Surrogate-model predictions

Q: What does ML-r2SCAN give for melt-quenched amorphous Ni–Fe–Al–Nb (40 at.% Ni, 27 at.% Fe, 17 at.% Al and 16 at.% Nb) (remark: a learned potential made the glass)?
A: The dens. is 7.56 g/cc.

Q: What does ML-r2SCAN+rVV10 with HSE06 band edges give for monolayer GaTe on NiTe2 (remark: this method failed a lab check)?
A: The n-SBH is 0.92 eV.

Q: What does ML-r2SCAN give for the (150) surface plane of scandium platinum sulfide (Sc3PtS2) (Immm, orthorhombic)?
A: The workfunction is 3.24 eV.

Q: What does ML-r2SCAN+rVV10 with HSE06 band edges give for P4/mmm TaRu(111) on P4/nmm LaOF(001) (remark: this method failed a lab check)?
A: The n-SBH is 2.66 eV.

Q: What does ML-r2SCAN+rVV10 give for Pt(111) on V-terminated V2AlC(0001) (211 MAX type) (remark: this method failed a lab check)?
A: The ideal work of separation is 6.10 J/m².

Task: estimate the ML-HSE06 result for Cs3Rb3I3Br2Cl (P-1).
Answer: predicted energy gap 5.06 eV

Q: What does ML-r2SCAN with HSE06 band edges give for VRh3/3C-SiC(110) (remark: this method failed a lab check)?
A: The n-SBH is 0.75 eV.

Task: estimate the ML-r2SCAN result for barium cobalt ruthenium oxide (Ba2CoRuO6) (P63/mmc, hexagonal).
Answer: effective hole mass 6.0 m_e

Task: estimate the ML-DD-RSH-CAM result for In on the Sn site in SnMgAsP (I212121, orthorhombic) (remark: further charges may be stable).
Answer: trap level E_t − E_v (0/1+) 0.11 eV

Q: What does ML-r2SCAN give for the (310) surface plane of hafnium zirconium nitride (Hf4ZrN4) (I4/m, tetragonal)?
A: The γ_surf is 1.70 J/m².

Task: estimate the ML-r2SCAN result for the Sr-Au-Sn compound Sr3AuSn3 (C2/m, monoclinic).
Answer: bulk modulus 42.2 GPa

Task: estimate the ML-DD-RSH-CAM result for F on the O site in ScN3O9 (Cc, monoclinic) (remark: further charges may be stable).
Answer: trap level E_t − E_v (1-/0) 5.02 eV

Q: What does ML-r2SCAN+rVV10 give for glassy InMgSnOx (In:Mg:Sn = 72:21:7) (remark: a learned potential made the glass)?
A: The dens. is 6.30 g/cc.

Q: What does ML-r2SCAN+rVV10 with HSE06 band edges give for Cu(001) on HfGeO4(112) (scheelite type)?
A: The n-SBH is 2.85 eV.

Q: What does ML-r2SCAN+rVV10 give for PdK2As2S6 (P-1, triclinic)?
A: The effective hole mass is 2.75 m_e.

Q: What does ML-r2SCAN give for HfSn deposited on a-Al2O3 (remark: a learned potential made the glass)?
A: The work of separation with slabs frozen at the interface geometry is 1.13 J/m².